{"formula": "amorphous Zn43Zr40Lu17 oxide", "xc": "ML-r²SCAN+rVV10", "remark": "a learned potential made the glass", "energy of formation ΔEf [eV per atom]": -2.95}